Approximate values from a learned model.

- film of RhPb$_2$ on Si (110), with Li segregation: ML-r2SCAN with HSE06 band edges (remark: this method failed a lab check) φ$_{Bn}$ 0.57 eV
- Sr$_3$Hf$_4$Sc$_6$Se$_{10}$S$_{12}$ (space group R-3), phosphorus on the sulfur site (PS): ML-HSE06 (remark: further charges may be stable) (0/-) charge transition level above the VBM 0.57 eV
- film of YS on α-Ga$_2$O$_3$ (0001): ML-r2SCAN with HSE06 band edges (remark: this method failed a lab check) φ$_{Bn}$ 0.18 eV
- V$_3$Zn$_4$ (space group P2$_1$/m): ML-HSE06 estimated E$_{gap}$ 0.00 eV
- NaSeS$_2$(102) (space group P1): ML-r2SCAN+rVV10 surface energy per unit area 0.26 J/m²
- Mg$_4$RhPt$_3$ (space group P4/mmm): ML-r2SCAN estimated E$_{gap}$ 0.00 eV
- melt-quenched amorphous Al–Si–Sr–O–N (19.4 at.% Al, 14 at.% Si, 7.8 at.% Sr, 46.4 at.% O and 12.3 at.% N): ML-r2SCAN+rVV10 (remark: a learned potential made the glass) ΔE$_f$ -2.75 eV/atom
- KNd$_2$NbO$_6$ (space group P2$_1$/c): ML-r2SCAN+rVV10 formation energy -3.27 eV/atom
- junction between In$_{0.75}$Ga$_{0.25}$As$_{0.1875}$P$_{0.8125}$ and Cd$_x$Mg$_{1-x}$Se (x = 0.6875), strained to AlAs$_{0.875}$Sb$_{0.125}$ (001): ML-HSE06 + SOC (remark: this method failed a lab check) barrier height for electrons going from In$_{0.75}$Ga$_{0.25}$As$_{0.1875}$P$_{0.8125}$ to Cd$_{0.6875}$Mg$_{0.3125}$Se -0.10 eV
- melt-quenched amorphous Si$_{27}$Ge$_{6.3}$O$_{66.7}$: ML-r2SCAN with HSE06's shift (remark: a learned potential made the glass; this method failed a lab check) estimated band gap energy by the Tauc method 6.22 eV
- junction between Al$_{0.1875}$Ga$_{0.8125}$As$_{0.0625}$P$_{0.9375}$ and Al$_x$Ga$_{1-x}$As (x = 0.6875), strained to AlP (110): ML-HSE06 + SOC (remark: this method failed a lab check) barrier height for electrons going from Al$_{0.1875}$Ga$_{0.8125}$As$_{0.0625}$P$_{0.9375}$ to Al$_{0.6875}$Ga$_{0.3125}$As -0.36 eV
- a-Ti$_{0.8}$P$_{0.2}$O$_{2.1}$ on a monolayer WS$_2$ substrate: ML-r2SCAN with hybrid band edges (remark: a learned potential made the glass; this method failed a lab check) conduction band discontinuity (Ti$_{0.8}$P$_{0.2}$O$_{2.1}$ minus WS$_2$) 0.17 eV
- junction between Zn$_{0.375}$Mg$_{0.625}$S$_{0.9375}$Te$_{0.0625}$ and Cd$_x$Mg$_{1-x}$Se (x = 0.125), strained to GaAs (001): ML-HSE06 + SOC (remark: this method failed a lab check) barrier height for holes going from Zn$_{0.375}$Mg$_{0.625}$S$_{0.9375}$Te$_{0.0625}$ to Cd$_{0.125}$Mg$_{0.875}$Se -0.02 eV
- Mo (110)/corundum-type In$_2$O$_3$ (01−12) interface: ML-r2SCAN+rVV10 with HSE06 band edges φ$_{Bn}$ -0.64 eV
- Rh (space group Fm-3m), dilute Ti solute: ML-r2SCAN solution enthalpy referenced to the pure solute element -2.68 eV
- melt-quenched amorphous TiSbTe (atomic ratio Ti:Sb:Te = 20:47:33): ML-r2SCAN with HSE06's shift (remark: a learned potential made the glass; this method failed a lab check) estimated band gap energy by the Tauc method 0.79 eV
- junction between SrZr$_x$Ti$_{1-x}$O$_3$ (x = 0.5) and Sr$_x$Pb$_{1-x}$SnO$_3$ (x = 0.5), strained to SrZrO$_3$ (001): an ML model of a dielectric-dependent hybrid + SOC (remark: this method failed a lab check) barrier height for holes going from SrZr$_{0.5}$Ti$_{0.5}$O$_3$ to Sr$_{0.5}$Pb$_{0.5}$SnO$_3$ -0.49 eV
- junction between AlAs$_{0.375}$P$_{0.375}$Sb$_{0.25}$ and In$_{0.5625}$Al$_{0.4375}$As$_{0.0625}$P$_{0.9375}$, strained to InP (001): ML-HSE06 + SOC (remark: this method failed a lab check) barrier height for electrons going from AlAs$_{0.375}$P$_{0.375}$Sb$_{0.25}$ to In$_{0.5625}$Al$_{0.4375}$As$_{0.0625}$P$_{0.9375}$ 0.20 eV
- Zn$_2$Os$_2$O$_7$ (space group Fd-3m): ML-r2SCAN shear modulus G 92 GPa
- ZrSnSe$_3$(100) (space group Pnma): ML-r2SCAN+rVV10 surface energy per unit area 0.22 J/m²
- CdBi$_2$TeO$_8$ (space group Pnnm): ML-r2SCAN estimated E$_{gap}$ 0.78 eV
- RbVO(PO4) (space group Pnma): ML-r2SCAN+U and HSE06 static ε$_r$ 6.41
- NiSi$_3$(001) (space group P-1): ML-r2SCAN surface energy per unit area 1.24 J/m²
- Sr$_4$HgF$_{10}$ (space group I4/m), lanthanum on the strontium site (LaSr), in the growth that favours it most: ML-r2SCAN with HSE06 band edges (remark: further charges may be stable) midgap formation energy -0.63 eV